According to ML-r2SCAN+rVV10, the cubic YIr$_{2}$ (110)/tetragonal Si$_{3}$Ge (112) [diamond structure (110)] interface (remark: this method failed a lab check) has a work of separation of 3.9 J m⁻².
According to ML-r2SCAN+U, the neutral O vacancy (VO) in As2 Fe1 Ga1 O8 (space group I-4, no. 82) (O-rich limit) has a defect formation energy of 2.7 eV.
According to ML-r2SCAN+rVV10 with HSE06 band edges, Mo on O's site in C10H6N2O4 (space group P-1) (remark: further charges may be stable) has a trap level E$_{t}$ − E$_{v}$ (1−/0) of 2.3 eV.
At the ML-r2SCAN+rVV10 level, the (11-24) surface of Sr3(AlO3)As (space group P63/mmc) shows a specific surface energy of 1.2 J m⁻².
According to ML-r2SCAN+rVV10, amorphous tungsten-iron-germanium (37 at.% W, 4 at.% Fe and 59 at.% Ge, mass density 2.066 g cm⁻³) (remark: a learned potential made the glass) has a Young modulus of 114 GPa.
At the ML-r2SCAN meta-GGA level, Na8Hf3U4TiAs4N12 (space group Imm2) shows a m$_{e}$* of 5 m0.
At the ML-r2SCAN+rVV10 level, the cubic BeSe (110)/tetragonal BaTe$_{3}$ (100) interface (remark: this method failed a lab check) shows a work of separation of 0.3 J m⁻².
At the ML-r2SCAN meta-GGA level, F in Co at 450 K shows a grain-boundary segregation free energy ΔG$_{seg}$ of -1.3 eV.
According to ML-HSE06 hybrid DFT, O vacancy in BaWO4 (space group I41/a) (remark: further charges may be stable) has a trap level E$_{t}$ − E$_{v}$ (0/1+) of 3.3 eV.
At the ML-r2SCAN+rVV10 level, AgBi2GaSe5 (space group Cmc21) shows an estimated band gap of 1.0 eV.
According to ML-r2SCAN with HSE06 band edges, the LaIr$_{2}$/AlAs (110) interface (remark: this method failed a lab check) has an n-type SBH of 0.8 eV.
According to ML-r2SCAN meta-GGA, the (104) surface of Ba3Lu2O5Cl2 (space group I4/mmm) (from the bulk band edges) has an IP of 4.2 eV.
At the ML-r2SCAN with HSE06 band edges level, Al on Ge's site in CaGe2O5 (space group Pbam) (in the growth that favours it most) (remark: further charges may be stable) shows a formation energy for E$_{F}$ in the middle of the band gap of 0.5 eV.
According to ML-r2SCAN+rVV10, B14 Lu3 Si2 (space group Pm, no. 6) has an enthalpy of formation of -0.4 eV/atom.
According to ML-HSE06+D3, Ag2 Hg1 S2 Sn1 Te2 (space group C2, no. 5) has an enthalpy of formation of -0.2 eV/atom.
At the ML-r2SCAN+rVV10 level, monolayer ZrS2 on Re(10-10) shows an unrelaxed W$_{sep}$ of 2.7 J m⁻².